Estimates, from a fitted model

For each compound: ML-estimated band gap [eV]; ML-estimated enthalpy of formation from the elements [eV/atom]; ML-estimated mean atomic volume [Å³]; ML-estimated Young modulus [gigapascals]
Ba<sub>9</sub>Fe<sub>4</sub>Ge<sub>3</sub>O<sub>17</sub>P<sub>4</sub>: 1.43 -2.4 17.35 100
Na<sub>4</sub>BeP<sub>2</sub>: 1.86 -0.50 23.8 33
Y<sub>0.08</sub>Bi<sub>8.92</sub>S<sub>6</sub>O<sub>7.5</sub>: 1.32 -0.9 19.22 78
BaSn<sub>0.98</sub>Sb<sub>0.02</sub>O<sub>3</sub>: 3.27 -2.6 13.88 240
TlCu<sub>3</sub>Au<sub>3</sub>F<sub>16</sub>: 2.19 -1.4 14.32 39
K<sub>2</sub>Hg<sub>3</sub>Te<sub>4</sub>: 1.48 -0.54 34.1 25
FeSiCoC<sub>2</sub>O<sub>8</sub>: 3.54 -1.8 10.84 110
AgCl<sub>0.97</sub>S<sub>0.03</sub> (Fm-3m): 3.12 -0.64 21.6 20
P0.2V0.8O2: 1.25 -2.5 11.56 130
Na0.08Cs1.92In2Cl6: 2.90 -1.7 32.0 25
YO(BrO<sub>3</sub>): 4.69 -1.5 14.51 79
Cu<sub>1.77</sub>Ca<sub>0.15</sub>O<sub>0.9</sub>N<sub>0.18</sub>: 1.82 -0.65 12.78 60
K<sub>2</sub>Sn(TaO<sub>2</sub>)<sub>2</sub>: 1.21 -2.1 15.98 150
B<sub>2</sub>O<sub>5</sub>Sn<sub>2</sub>: 3.16 -2.1 13.80 62
K<sub>0.8</sub>Cs<sub>0.2</sub>AsSe<sub>2</sub>: 1.82 -0.68 30.9 21
CdTlPS<sub>4</sub>: 2.76 -0.55 24.6 34
LiZn<sub>0.4</sub>Cu<sub>0.6</sub>BO<sub>3</sub>: 2.90 -2.2 9.83 100
CsCeGeTe<sub>4</sub>: 1.27 -1.0 38.4 22
Sr<sub>0.05</sub>Mg<sub>0.95</sub>SnAs<sub>2</sub>: 1.09 -0.38 27.4 58
GeSb<sub>0.12</sub>Bi<sub>1.88</sub>Te<sub>4</sub>: 0.23 -0.21 31.0 49
Al<sub>0.95</sub>Ga<sub>0.05</sub>As: 2.24 -0.58 22.6 100
Eu<sub>3</sub>P<sub>6</sub>Se<sub>6</sub>N<sub>8</sub>: 2.53 -0.9 17.62 90
Ag0.2Na1.8CeP2: 1.03 -1.0 23.6 64
Cs<sub>5</sub>MnV<sub>2</sub>AsO<sub>11</sub>: 2.39 -2.2 19.59 43